Estimates, from a fitted model

# ML-estimated electron affinity [eV]; ML-estimated bulk modulus B [GPa]; ML-estimated band gap [eV]; ML-estimated linear thermal expansion coefficient [10⁻⁶/K]
CsSnH6I3N = 2.90, 9.6, 2.30, 31
Rb0.06Na0.94F = -0.21, 45.8, 10.76, 33
Zn0.6Sn1.4N2 = 4.38, 138, 1.44, 7.7
CH6NPdCl3 = 3.93, 13.7, 2.69, 28
H5CS2I3O [Amm2, #38] = 3.26, 9.4, 2.63, 30
V4S7 = 5.38, 75, 0.35, 15
CsHBrCl = 1.04, 11.3, 6.52, 40
La2NBr3 = 2.58, 39.0, 3.74, 17
CaCu2GeSe4 = 3.81, 51, 1.82, 12
Ag0.92Ga0.08F = 4.92, 67, 2.62, 21
BaCaCdS3 = 2.50, 50.1, 3.12, 14
TbAl3As4 = 3.77, 68, 1.40, 7.2
Ca0.5Sr0.5Te = 2.66, 38.6, 3.53, 15
IH2N2ClO4 = 3.63, 12.7, 3.38, 33
NaZr3F13 = 2.65, 43.1, 8.15, 12
KCdC3O3N3 = 1.78, 21.1, 4.72, 20
ClF = 4.10, 7.7, 3.67, 43
Ga0.1In0.9P = 4.48, 70, 1.48, 5.1
ordered Cs0.5K0.5Br = 0.65, 14.2, 6.90, 41
BaCu0.4Ag1.6SnS4 = 3.98, 40.9, 1.94, 13
Ne0.95Re0.05 = 0.29, 2.25, 12.84, 41
Ca3.5Ce0.5Bi3 = 3.21, 40.4, 0.38, 17
BaLa4S7 = 3.26, 68, 2.52, 13
NdWN3 = 3.60, 181, 1.28, 9